## CaMg2Cl6 (No. 162)
ML-DFT (r2SCAN) results
mean electron effective mass: 0.6 electron masses

## a-SiO2/a-HfO2 (oxide layer: 75% Nd + 25% Be)
ML-DFT (r2SCAN) results
remark: a learned potential made the glass; this method failed a lab check; the HfO2 is largely crystalline
threshold shift: -0.46 V

## K2Na4Be2O5 (No. 136), Al_Be, under the most favorable growth conditions for the defect
ML-r2SCAN with HSE06 band edges results
remark: further charges may be stable
formation energy with Fermi level in mid gap: 1.1 eV

## RbMn3O8 (C2/m)
ML-r2SCAN+U and HSE06 results
electronic permittivity: 4.0

## Ca4Zn4P2N3 (No. 53)
ML-DFT (r2SCAN) results
resistivity at 300 K: 53 μΩ cm

## Cu3TaSe4 (No. 215), Ni_Ta
an ML model of the study of a defect (r2SCAN, against HSE06's band edges) results
remark: further charges may be stable
defect's formation energy in mid-gap, under the growth that favours it: 1.0 eV

## BrF (No. 63)
ML-r2SCAN+rVV10 results
bulk modulus: 19 GPa

## amorphous Ge24Te49Se27
ML-r2SCAN+rVV10 results
remark: a learned potential made the glass
Young's modulus: 18 GPa